| Formula | Space group | Theory | Visible light transmittance of a 10 nm film [%] |
|---|---|---|---|
| MgPdRhTi | I-4m2 | ML-r2SCAN | 25 |
| Al<sub>8</sub>C<sub>4</sub>Fe<sub>4</sub>Ta<sub>3</sub>V<sub>9</sub> | Fd-3m | ML-r2SCAN | 21 |
| Ag<sub>3</sub>Mg<sub>2</sub>Sn<sub>3</sub>Zn<sub>7</sub> | Fmmm | ML-r2SCAN | 15 |
| LaScTa2Ge2 | P4mm | ML-r2SCAN | 23 |
| MnZn<sub>3</sub> | P4 | ML-r2SCAN | 19 |
| CaFeRuW<sub>2</sub> | I-4m2 | ML-r2SCAN | 22 |
| AgAuZr<sub>2</sub> | P4mm | ML-r2SCAN | 17 |
| LaNiSc<sub>4</sub> | F-43m | ML-r2SCAN | 22 |
| Ba<sub>2</sub>Fe<sub>2</sub>Ga<sub>3</sub>RuSc | Cm | ML-r2SCAN+rVV10 | 30 |
| Al<sub>2</sub>Ni<sub>3</sub>Y<sub>2</sub> | Cmcm | ML-r2SCAN | 26 |
| Ba<sub>3</sub>Ca<sub>3</sub>N<sub>3</sub>Ru | P6<sub>3</sub>/m | ML-r2SCAN | 52 |
| AlAu<sub>12</sub>CaMn<sub>2</sub>Te | P6<sub>3</sub>mc | ML-r2SCAN | 28 |
| BaRhGa3 | Cmmm | ML-r2SCAN | 26 |
| CCaCo<sub>3</sub>Zn | P6/mmm | ML-r2SCAN | 28 |
| Zr6TiIn | P4/mmm | ML-r2SCAN | 23 |
| AlCrPd | F-43m | ML-r2SCAN | 33 |
| Pd<sub>6</sub>Ra<sub>2</sub>Sb<sub>5</sub> | I4/mmm | ML-r2SCAN | 43 |
| AsCaHfP | R3m | ML-r2SCAN | 38 |
| TiNbRhC | P-3m1 | ML-r2SCAN | 20 |
| AlGeIr<sub>4</sub> | Pmc2<sub>1</sub> | ML-r2SCAN | 14 |
| Fe<sub>4</sub>Sn<sub>5</sub> | I4/mmm | ML-r2SCAN | 20 |
| Ag<sub>4</sub>Al<sub>2</sub>LaMg | R-3m | ML-r2SCAN | 36 |
| Ag<sub>2</sub>Al<sub>3</sub>Y | P6/mmm | ML-r2SCAN | 18 |
| Dy<sub>2</sub>GeSe | Pmmn | ML-r2SCAN | 41 |
| Ni5Au3 | P63/mcm | ML-r2SCAN | 27 |
| CoHf<sub>2</sub>Ta | P4/mmm | ML-r2SCAN | 24 |
| Sc2CuGe2 | C2/m | ML-r2SCAN | 25 |
| Li<sub>3</sub>Ti<sub>5</sub> | Fd-3m | ML-r2SCAN | 23 |
| Bi<sub>3</sub>SbSc<sub>8</sub>Te<sub>4</sub> | R-3m | ML-r2SCAN+rVV10 | 40 |
| Ta5Nb5In4B4As2 | P4/mbm | ML-r2SCAN | 21 |
| CrGaOs | P2<sub>1</sub>/m | ML-r2SCAN | 15 |
| SSc<sub>3</sub>Te<sub>3</sub>Y<sub>8</sub> | R-3m | ML-r2SCAN+rVV10 | 38 |